Neural-network predictions for materials that may not exist.

compound	symmetry	theory	remark	result
Fr$_{2}$CsBa$_{2}$As$_{4}$Au$_{7}$	R$\bar{3}$m	ML-r2SCAN+rVV10	-	conduction-band effective mass 0.33 m0
amorphous Sb50P7Se43	-	ML-r2SCAN+rVV10	a learned potential made the glass	ΔE$_{f}$ -0.07 eV per atom
scandium dodecaboride/β-Ga$_{2}$O$_{3}$(100) interface	-	ML-r2SCAN with HSE06 band edges	this method failed a lab check	Schottky barrier height for electrons 0.11 eV
Rb$_{2}$P$_{3}$(001)/Na$_{3}$OCl(100) stack	-	ML-r2SCAN+rVV10 with HSE06 band edges	-	VBM of Rb$_{2}$P$_{3}$ relative to Na$_{3}$OCl 2.42 eV